# Neural-network predictions for real and hypothetical materials

Y2InAuS4 (P2221, #17), antisite Y on the S sublattice, at the allowed chemical potentials that minimize its formation energy / ML-r2SCAN with HSE06 band edges (remark: further charges may be stable) / formation energy with Fermi level in mid gap: 4.39 eV
SnSiO4 (P1), Al on Si's site, in the growth that favours it most / ML-r2SCAN with HSE06 band edges (remark: further charges may be stable) / formation energy with Fermi level in mid gap: 1.37 eV
MgIn2SnAs4 (I-42m, #121), Pd interstitial / an ML model of the study of a defect (r2SCAN+rVV10, against HSE06's band edges) (remark: further charges may be stable) / defect's formation energy in mid-gap, under the growth that favours it: 1.78 eV
Na2LiAs (P63/mmc, #194), antisite Li on the As sublattice / an ML model of the study of a defect (r2SCAN, against HSE06's band edges, with one trapped carrier's self-interaction removed) (remark: further charges may be stable) / defect's formation energy in mid-gap, under the growth that favours it: 1.48 eV
CaPdO3 (Pnma, #62), La substitutional on Ca / an ML model of the study of a defect (r2SCAN, against HSE06's band edges) (remark: further charges may be stable) / defect's formation energy in mid-gap, under the growth that favours it: -0.28 eV
CaH2 (Pnma), Na on Ca's site, in the growth that favours it most / ML-r2SCAN with HSE06 band edges (remark: further charges may be stable) / formation energy with Fermi level in mid gap: 1.32 eV
IrOI (P4/nmm, #129), O vacancy defect, at the allowed chemical potentials that minimize its formation energy / ML-r2SCAN+rVV10 with HSE06 band edges (remark: further charges may be stable) / formation energy with Fermi level in mid gap: 1.83 eV
Mg2Si2AsP3 (C2), O on P's site, in the growth that favours it most / ML-r2SCAN with HSE06 band edges (remark: further charges may be stable) / formation energy with Fermi level in mid gap: 2.12 eV